Estimates for ideal, clean interfaces

cubic iron(100) with a monoclinic molybdenum dioxide (010) overlayer | surrogate r²SCAN+rVV10 | interface separation energy: 2.23 J/m^2
monoclinic Co2Al9(001) with a cubic TaIr3(100) overlayer | surrogate r²SCAN+rVV10 | interface separation energy: 6.13 J/m^2
orthorhombic nickel germanide (001) with a tetragonal TiGa3(001) overlayer | surrogate r²SCAN+rVV10 | interface separation energy: 2.6 J/m^2
P63/mmc PdTe(10-10) on R3m CsGeI3(11-20) | surrogate r²SCAN+rVV10 (remark: this method failed a lab check: work of separation) | interface separation energy: 0.3 J/m^2
Im-3m Cr(100) on Fm-3m Ag(100) | surrogate r²SCAN+rVV10 | interface separation energy: 2.95 J/m^2
CaCu5-type YCo5(0001) with a cubic lanthanum monoselenide (100) overlayer | surrogate r²SCAN+rVV10 | interface separation energy: 2.61 J/m^2
cubic potassium hexachloroplatinate (111) with a hexagonal titanium(10-11) overlayer | surrogate r²SCAN+rVV10 (remark: this method failed a lab check: work of separation) | interface separation energy: 2.26 J/m^2
tetragonal cadmium silicon arsenide (101) with a cubic gallium antimonide (100) overlayer | surrogate r²SCAN+rVV10 | interface separation energy: 0.75 J/m^2
orthorhombic perovskite sodium magnesium fluoride (010) with a cubic LaZn(100) overlayer | surrogate r²SCAN+rVV10 (remark: this method failed a lab check: work of separation) | interface separation energy: 1.02 J/m^2
Nb(110) on MoN-ended MoN(11−20) (δ-MoN structure) | surrogate r²SCAN+rVV10 (remark: this method has passed no lab check, and failed one on pairs that react) | work of interfacial separation per unit area: 4.54 J/m^2
ruthenium aluminide (110) bonded to quartz-structured silica(0001) | surrogate r²SCAN+rVV10 (remark: this method failed a lab check: a work of adhesion's change between two substrates) | work of interfacial separation per unit area: 0.32 J/m^2
P4/mmm Ba2Nb5O9(001) on P4/mmm FePt(100) | surrogate r²SCAN+rVV10 | interface separation energy: 2.06 J/m^2
rhodium(111) bonded to tungsten monoboride (112) | surrogate r²SCAN+rVV10 (remark: this method has passed no lab check, and failed one on pairs that react) | work of interfacial separation per unit area: 4.76 J/m^2
hexagonal Zr5Si3(10-10) with an orthorhombic Zr3AlN(001) overlayer | surrogate r²SCAN+rVV10 | interface separation energy: 3.07 J/m^2
cerium(111) bonded to Ti-terminated lead titanate (100) | surrogate r²SCAN+rVV10 (remark: this method failed a lab check: a work of adhesion's change between two substrates) | work of interfacial separation per unit area: 2.44 J/m^2
β-Zr2N2S(0001) with a cubic tantalum nitride (100) overlayer | surrogate r²SCAN+rVV10 (remark: this method failed a lab check: work of separation) | interface separation energy: 2.43 J/m^2
orthorhombic Te2SO7(010) with a rutile iridium oxide (110) overlayer | surrogate r²SCAN+rVV10 (remark: this method failed a lab check: work of separation) | interface separation energy: 0.45 J/m^2
tetragonal calcium peroxide (001) with a WC-type molybdenum phosphide (10-11) overlayer | surrogate r²SCAN+rVV10 (remark: this method failed a lab check: work of separation) | interface separation energy: 4.35 J/m^2
monoclinic alumina(100) with a cubic TiIr3(110) overlayer | surrogate r²SCAN+rVV10 (remark: this method failed a lab check: work of separation) | interface separation energy: 1.25 J/m^2
L12 trinickel silicide (110) with a B2 HoRh(111) overlayer | surrogate r²SCAN+rVV10 | interface separation energy: 3.89 J/m^2
WC-type zirconium monotelluride (11-20) with a hexagonal titanium(0001) overlayer | surrogate r²SCAN+rVV10 | interface separation energy: 2.78 J/m^2
trigonal Hf2N2S(0001) with a rhombohedral B13C2(0001) overlayer | surrogate r²SCAN+rVV10 (remark: this method failed a lab check: work of separation) | interface separation energy: 2.67 J/m^2
I-4 ZnIn2Te4(001) on Pa-3 ZnSe2(100) | surrogate r²SCAN+rVV10 | interface separation energy: 0.57 J/m^2
tetragonal platinum(II) sulfide (001) with a cubic zirconium carbide (100) overlayer | surrogate r²SCAN+rVV10 (remark: this method failed a lab check: work of separation) | interface separation energy: 2.36 J/m^2